Estimated by a model fitted to DFT

| crystal | method | remark | result |
|---|---|---|---|
| body-centered cubic Ta(100) covered by γ-Ni(100) | ML-r2SCAN+rVV10 | - | work of interfacial separation 4.61 J m-2 |
| tetragonal Ti₅Se₄(100) covered by body-centered cubic Ta(110) | ML-r2SCAN+rVV10 | - | work of interfacial separation 1.94 J m-2 |
| cubic Rb₂PbCl₆(110) covered by B3 BeTe(110) | ML-r2SCAN+rVV10 | - | work of interfacial separation 0.71 J m-2 |
| cubic Rb₂PtCl₆(100) covered by cubic LaSn₃(100) | ML-r2SCAN+rVV10 | this method failed a lab check: work of separation | work of interfacial separation 0.49 J m-2 |
| Rh(111)–PdSi(011) interface | ML-r2SCAN+rVV10 | this method has passed no lab check, and failed one on pairs that react | work of separation (WoS) 3.92 J m-2 |
| high-temperature BaGeO₃(001) covered by hexagonal TaSi₂(0001) | ML-r2SCAN+rVV10 | this method failed a lab check: work of separation | work of interfacial separation 0.99 J m-2 |
| rhombohedral Ti₈C₅(011̄2) covered by B1 NdTe(100) | ML-r2SCAN+rVV10 | - | work of interfacial separation 1.56 J m-2 |
| Cu3Au-type VIr₃(111) covered by Fe2P-type Pd₂Si(0001) | ML-r2SCAN+rVV10 | - | work of interfacial separation 3.98 J m-2 |
| hexagonal WN(101̄0) covered by cubic TiC(100) | ML-r2SCAN+rVV10 | - | work of interfacial separation 0.96 J m-2 |
| orthorhombic KAs(010) covered by CaF2-type NiSi₂(111) | ML-r2SCAN+rVV10 | this method failed a lab check: work of separation | work of interfacial separation 0.47 J m-2 |
| R-3m YOF(01-12) on Fm-3m CdF2(111) | ML-r2SCAN+rVV10 | - | work of interfacial separation 1.61 J m-2 |
| orthorhombic perovskite BaPbO₃(121) covered by cubic NiAl(110) | ML-r2SCAN+rVV10 | this method failed a lab check: work of separation | work of interfacial separation 3.16 J m-2 |
| tetragonal FeF₂(001) covered by C11b TaNi₂(112) | ML-r2SCAN+rVV10 | this method failed a lab check: work of separation | work of interfacial separation 2.93 J m-2 |
| Ce(111)–S-terminated Ti₂SC(0001) interface | ML-r2SCAN+rVV10 | this method has passed no lab check, and failed one on pairs that react | work of separation (WoS) 2.89 J m-2 |
| tetragonal ZnSiAs₂(100) covered by B2 PrHg(110) | ML-r2SCAN+rVV10 | this method failed a lab check: work of separation | work of interfacial separation 1.56 J m-2 |
| tetragonal CdSnP₂(110) covered by body-centered cubic Ta(110) | ML-r2SCAN+rVV10 | this method failed a lab check: work of separation | work of interfacial separation 3.11 J m-2 |
| tetragonal BaSrTi₂O₆(110) [perovskite (100)] covered by cubic LaPt₂(100) | ML-r2SCAN+rVV10 | this method failed a lab check: work of separation | work of interfacial separation 2.94 J m-2 |
| P4/mmm CoPt(100) on Cmc21 Bi2SiO5(110) | ML-r2SCAN+rVV10 | this method failed a lab check: work of separation | work of interfacial separation 1.53 J m-2 |
| P6/mmm ThNi2(0001) on C2/c Y2SiO5(10-1) | ML-r2SCAN+rVV10 | this method failed a lab check: work of separation | work of interfacial separation 1.14 J m-2 |
| Ni(001)–YTaO₄(1̄11) interface | ML-r2SCAN+rVV10 | this method failed a lab check: a work of adhesion's change between two substrates | work of separation (WoS) 1.47 J m-2 |
| 3R-CuCrO₂(11̄02) covered by matlockite-type CaHBr(001) | ML-r2SCAN+rVV10 | - | work of interfacial separation 0.33 J m-2 |
| P63/mmc Sm(0001) on Cmcm Hf3AlN(021) | ML-r2SCAN+rVV10 | - | work of interfacial separation 2.88 J m-2 |
| hexagonal LaCu₂(0001) covered by cubic Nb₃Pt(100) | ML-r2SCAN+rVV10 | - | work of interfacial separation 3.79 J m-2 |
| Fddd TiSi2(001) on P63/mmc Lu(0001) | ML-r2SCAN+rVV10 | - | work of interfacial separation 3.11 J m-2 |